Estimates, from a fitted model

# ML-estimated thermal conductivity λ [W m⁻¹ K⁻¹]; ML-estimated incompressibility [GPa]
CuCr1.67Sn0.33S4 (Fd-3m): 1.78 91
AgNaS: 0.92 44.8
Zn0.69Be0.31Se: 5.3 73
Ni2Rb2K4O5: 1.13 35.2
LaBaSeO: 12.3 61
Pt0.98Cu0.02 (Fm-3m): 66 288
CuCeSi2: 9.6 105
PbRb2HfSe4 (C2/c): 0.56 23.7
Fe4ZnSi2O11: 4.62 167
Be2CaSb2: 7.3 57
BaCa2Sb2: 2.88 30.4
AgAsS3: 0.75 21.1
TiCs4I6: 0.449 10.5
Ru2CdAl: 38.9 177
TbAsSe2O: 1.64 59
Eu5Ga2Bi6: 1.20 39.3
Na4K3As: 29.4 7.8
Zr2Nd2Ce3Yb3O16: 2.21 138
NbCoSb: 10.4 156
SnCl4: 1.25 8.1
BiAsS4: 1.11 28.6
Gd3GeSb3S6O5: 1.19 64
CdKLiS2 (I4/mmm): 2.11 36.0
Rb2NiTe2Se4: 0.69 18.9